Surrogate-model predictions

surrogate HSE06 gives the (Br_O–In_Be) defect complex in wurtzite BeO a pair binding energy (isolated defects minus complex) for Br_O′ + In_Be′ -> (Br_O–In_Be)′′ of 1.21 eV.
ML-predicted HSE06 gives the (P_Zr–Y_Hf) defect complex in HfZrO₄ (Pc) (long-range-ordered alloy) (remark: shallow levels aren't counted) a trap level Et − Ev (0/2−) of 4.51 eV.
ML-HSE06 gives the (Be_Si–P_Si) defect complex in zircon-type HfSiO₄ (remark: shallow levels aren't counted) a trap depth Ec − Et (+/0) of 6.05 eV.
ML-estimated HSE06 gives interstitial Cu next to interstitial F in diamond cubic Si (Fd-3m) (remark: shallow levels aren't counted) a trap level Et − Ev (2+/0) of 0.27 eV.
estimated HSE06 predicts that the (Sr_Sc–Coᵢ) defect complex in cubic Sc₂O₃ (Ia-3) has a pair binding energy (isolated defects minus complex) for Sr_Sc′ + Coᵢ× -> (Sr_Sc–Coᵢ)′ of 0.23 eV.
estimated HSE06 gives the (Si_O–Sn_Zr) defect complex in monoclinic ZrO₂ (P2₁/c) (remark: shallow levels aren't counted) a trap depth Ec − Et (2+/0) of 2.13 eV.
ML-HSE06 predicts that the (Ga_Mo–V_S) defect complex in 2H-MoS₂ has a pair binding energy (isolated defects minus complex) for Ga_Mo′′ + V_S′ -> (Ga_Mo–V_S)′′′ of 0.25 eV.
ML-predicted HSE06 gives In interstitial migration in cuprite Cu₂O (Pn-3m) (q = +1) a migration barrier of 0.39 eV.
surrogate HSE06 gives the (Si_O–Nᵢ) defect complex in rutile (TiO₂) (remark: shallow levels aren't counted) a trap level Et − Ev (5+/3+) of 1.9 eV.
ML-estimated HSE06 predicts that the (As_N–Hᵢ) defect complex in wurtzite AlN (P6₃mc) (remark: shallow levels aren't counted) has a trap level Et − Ev (3+/2+) of 0.26 eV.
surrogate HSE06 predicts that Sc on Si's site next to interstitial Na in α-quartz SiO2 (P3221) (remark: shallow levels aren't counted) has a trap level Et − Ev (0/2−) of 7.4 eV.
estimated HSE06 gives La migration by the vacancy mechanism in ZnS (F-43m) (zinc-blende, on Zn's site, paired with a vacancy of Zn, charge -1) a migration barrier of 1.82 eV.
ML-predicted HSE06 gives the (Cᵢ–Hᵢ) defect complex in hexagonal GaN a pair binding energy (isolated defects minus complex) for Cᵢ× + Hᵢ′ -> (Cᵢ–Hᵢ)′ of 1.94 eV.
ML-HSE06 gives the (Be_Ga–Cuᵢ) defect complex in zinc-blende GaAs (F-43m) a pair binding energy (isolated defects minus complex) for neutral defects of 1.88 eV.
surrogate r2SCAN predicts that vacancy-mediated Co diffusion on the Si sublattice in fluorite-type NiSi₂ (Fm-3m) has a migration barrier of 1.72 eV.
ML-estimated HSE06 predicts that the (Lu_Hf–Nᵢ) defect complex in monoclinic HfO₂ (P2₁/c) has a pair binding energy (isolated defects minus complex) for Lu_Hf′ + Nᵢ•• -> (Lu_Hf–Nᵢ)• of 0.8 eV.
ML-r2SCAN gives vacancy-mediated In diffusion on the Si sublattice in 4H-SiC (P6₃mc) (q = -1) a migration barrier of 4.91 eV.
ML-predicted HSE06 predicts that the (C_Sr–Cd_Sr) defect complex in antiferrodistortive SrTiO₃ has a pair binding energy (isolated defects minus complex) for C_Sr′′ + Cd_Sr× -> (C_Sr–Cd_Sr)′′ of 0.22 eV.
surrogate HSE06 gives the (Hᵢ–Liᵢ) defect complex in diamond (C) (remark: shallow levels aren't counted) a trap level Et − Ev (+/0) of 1.86 eV.
estimated HSE06 predicts that Be on Zn's site next to a vacancy of In in InGaZnO4 (P2/m) (an ordered alloy) has a pair binding energy (isolated defects minus complex) for EF at the VBM of 0.57 eV.
estimated HSE06 gives the (Cd_Sn–La_Sn) defect complex in cassiterite (SnO₂) (remark: shallow levels aren't counted) a trap level Et − Ev (+/0) of 0.42 eV.
estimated HSE06 predicts that the (Al_Ge–Cr_Ge) defect complex in Ge-I (remark: shallow levels aren't counted) has a trap level Et − Ev (0/−) of 0.06 eV.
ML-HSE06 predicts that the (B_Si–N_Si) defect complex in zinc-blende SiGe (long-range-ordered alloy) (remark: shallow levels aren't counted) has a trap level Et − Ev (0/−) of 0.65 eV.
ML-estimated HSE06 gives the (Cd_W–Zr_W) defect complex in 2H-WS₂ (P6₃/mmc) a pair binding energy (isolated defects minus complex) for Cd_W× + Zr_W′ -> (Cd_W–Zr_W)′ of 0.67 eV.